Output of a DFT surrogate for materials that may not exist (not simulated directly).

At the ML-r2SCAN+rVV10 level, monolayer PtSe₂ in contact with Ag(100) shows a Wad (unrelaxed) of 0.91 J/m².
At the ML-r2SCAN+rVV10 level, monolayer WSSe (Se side down) in contact with Co(101̄0) shows a Wad (unrelaxed) of 0.93 J/m².
At the ML-r2SCAN+rVV10 level, monolayer InSe in contact with TaSe₂ shows a Wad (unrelaxed) of 0.24 J/m².
At the ML-r2SCAN+rVV10 level, monolayer h-BN on NbSe2 shows a Wad (unrelaxed) of 0.27 J/m².